Surrogate-model predictions for materials that may not exist (not first-principles results):

ML-r²SCAN gives Si3Y (space group Pm-3m) an Im ε_inter at ħω = 3 eV of 17.0. ML-r²SCAN predicts that ZnPt2 (space group I4/mmm) has an Im ε_inter at ħω = 3 eV of 11.2. ML-r²SCAN gives Ba3Ga4Si4 (space group P-62m) an Im ε_inter at ħω = 3 eV of 16.6. ML-r²SCAN gives Co3Fe3K3N4Zn (space group I41/a) an Im ε_inter at ħω = 3 eV of 7.53. ML-r²SCAN predicts that MgMoSi4 (space group Pm) has an Im ε_inter at ħω = 3 eV of 23.5. ML-r²SCAN+rVV10 gives S2SeTeTh3 (space group Imma) an Im ε_inter at ħω = 3 eV of 3.74. ML-r²SCAN predicts that GaSi12AgRh10 (space group Immm) has an Im ε_inter at ħω = 3 eV of 15.9. ML-r²SCAN+rVV10 predicts that Mg3SeTeTl (space group P21/m) has an Im ε_inter at ħω = 3 eV of 8.3. ML-r²SCAN gives Co8Ga3Ni3PdRh9 (space group P-6m2) an Im ε_inter at ħω = 3 eV of 15.5. ML-r²SCAN+rVV10 gives CLa2 (space group P-3m1) an Im ε_inter at ħω = 3 eV of 10.4. ML-r²SCAN gives La2Pt4AuGa3 (space group P-4m2) an Im ε_inter at ħω = 3 eV of 11.3. ML-r²SCAN predicts that Y4Ge5Si2 (space group P2/m) has an Im ε_inter at ħω = 3 eV of 15.2. ML-r²SCAN gives Mn3Ru (space group Immm) an Im ε_inter at ħω = 3 eV of 22.0. ML-r²SCAN gives Dy3NbGa9W4O2 (space group P4mm) an Im ε_inter at ħω = 3 eV of 17.8. ML-r²SCAN gives As3O2Sc4V2 (space group I4/mmm) an Im ε_inter at ħω = 3 eV of 10.4. ML-r²SCAN gives Ca3S8ThY3 (space group R-3m) an Im ε_inter at ħω = 3 eV of 0.391. ML-r²SCAN gives AsLa2NbNi17P5 (space group P-3m1) an Im ε_inter at ħω = 3 eV of 11.9. ML-r²SCAN predicts that Cs2SrSb2PdPt3 (space group R-3m) has an Im ε_inter at ħω = 3 eV of 7.08. ML-r²SCAN predicts that AuLi2Mg (space group F-43m) has an Im ε_inter at ħω = 3 eV of 1.95. ML-r²SCAN predicts that Ag12Al4Ca9Rh2Sr6 (space group P-3m1) has an Im ε_inter at ħω = 3 eV of 4.47. ML-r²SCAN predicts that Au2InTe6 (space group P-31m) has an Im ε_inter at ħω = 3 eV of 8.0. ML-r²SCAN gives As3AuLa (space group I4mm) an Im ε_inter at ħω = 3 eV of 15.3. ML-r²SCAN gives Cd2IrRhTe2Zn2 (space group Cmcm) an Im ε_inter at ħω = 3 eV of 12.3. ML-r²SCAN+rVV10 predicts that As8La9Sb6 (space group P2/m) has an Im ε_inter at ħω = 3 eV of 13.1. ML-r²SCAN predicts that Cd3Ru2Sc3Sm (space group I4/mmm) has an Im ε_inter at ħω = 3 eV of 15.2. ML-r²SCAN gives Au2La3Mg2Ni3Zn13 (space group Cmm2) an Im ε_inter at ħω = 3 eV of 11.6. ML-r²SCAN predicts that As2RhRuSr (space group I-4m2) has an Im ε_inter at ħω = 3 eV of 9.9. ML-r²SCAN gives Mg4Pt3Rh (space group I4/mmm) an Im ε_inter at ħω = 3 eV of 8.6. ML-r²SCAN predicts that PdRuZnZr (space group Pmmm) has an Im ε_inter at ħω = 3 eV of 21.6. ML-r²SCAN predicts that LaZn2 (space group P-4m2) has an Im ε_inter at ħω = 3 eV of 8.3. ML-r²SCAN predicts that AgHf4Ni (space group P21/c) has an Im ε_inter at ħω = 3 eV of 13.7. ML-r²SCAN gives S5Sc6Zn (space group C2/m) an Im ε_inter at ħω = 3 eV of 4.79.